Machine-learning estimates for known or invented materials (not calculations):

Crystal & Symmetry & Case & Method & Remark & Result \\
\hline
(010)-oriented CdCu2GeSeS3 surface & Cm & from the bulk band edges & ML-DFT (r2SCAN) & - & E_vac − E_VBM 5.6 eV \\
(010)-oriented MnCa8Ge7O24 surface & P-1 & - & ML-DFT (r2SCAN) & - & surface energy γ 1.4 J m-2 \\
Pd2Ga15Ca4Sr3 & P-4m2 & Ga and Sr on each other's sites, charge: 0 & ML-DFT (r2SCAN) & - & formation energy of a close antisite pair 2.3 eV \\
Sc2Ti2IrAuO12 & R-3 & - & ML-DFT (r2SCAN) & - & predicted energy gap 0.2 eV \\
(010)-oriented InCs3P2 surface & Ibam & from the bulk band edges & ML-hybrid DFT (HSE06) & - & E_vac − E_VBM 2.0 eV \\
NdKS2 & R-3m & - & ML-r²SCAN+rVV10 & without LO-TO splitting & top zone-centre optical mode 262 cm-1 \\
Y2SiMoO6 & P2_1/c & - & ML-hybrid DFT (HSE06) & - & predicted energy gap 2.6 eV \\
amorphous Sb59La41 oxide & - & - & ML-DFT (r2SCAN) & a learned potential made the glass & predicted band gap (tail states included) 3.1 eV \\
(1-10)-oriented IrAgInLiF8 surface & P-1 & from the bulk band edges & ML-hybrid DFT (HSE06) & - & E_vac − E_VBM 7.1 eV \\
Co7H8MnO7 & P3_221 & - & ML-r²SCAN+rVV10 & - & predicted energy gap 1.1 eV \\
crystalline TiZrN2/a-Al2O3 & - & - & ML-DFT (r2SCAN) & a learned potential made the glass; this method failed a lab check & WF_eff 3.2 eV \\
Te4O9(0001) contacted by Fe(110) & - & - & ML-r²SCAN+rVV10 with HSE06 band edges & this method failed a lab check & Schottky barrier Φ_n 0.7 eV \\
C9H8F7NSi & P-1 & - & ML-r²SCAN+rVV10 & - & K_0 15 GPa \\
Au3Rh7Fe2 & Fmmm & V(Au) (q = 0) defect, Au-rich & ML-DFT (r2SCAN) & - & E_f 1.1 eV \\
CaRhAl4 & Pmma & - & ML-r²SCAN, from the Fermi surface & - & average Drude plasma frequency 3.9 eV \\
MgPd2Mn15 & P3m1 & - & ML-DFT (r2SCAN) & - & K_0 77 GPa \\
Cu2ZnGeTe4 & I-42m & - & ML-hybrid DFT (HSE06) & - & electronic contribution to the dielectric constant 11 \\
ScNi2Al3 & P6/mmm & - & ML-DFT (r2SCAN) & - & bare plasma frequency ω_pl 4.4 eV \\
MgAl2Se4(0001)/CuGaSe2(101) stack & - & - & ML-r²SCAN+rVV10 with HSE06 band edges & - & band offset VBM(film) − VBM(substrate) 0.1 eV \\
RhAgCa2Ba & P6_3/mmc & Rh and Ba on each other's sites, charge: 0 & ML-DFT (r2SCAN) & - & formation energy of a close antisite pair 3.7 eV \\
amorphous Si31.5Al6.9O38.2N23.4 & - & - & ML-r²SCAN with HSE06's shift & a learned potential made the glass; this method failed a lab check & predicted optical band gap E_g from the Tauc plot 5.4 eV \\
Ca3GaO & Pm-3m & - & ML-r²SCAN+rVV10 & - & ΔE_f -1.5 eV atom⁻¹ \\
Ir2In4Zn2Ti & P4/mmm & - & ML-DFT (r2SCAN) & - & bare plasma frequency ω_pl 3.8 eV \\
(10-1)-oriented AsTeSe2 surface & C2/c & - & ML-r²SCAN+D4 & - & E_vac − E_VBM 5.3 eV \\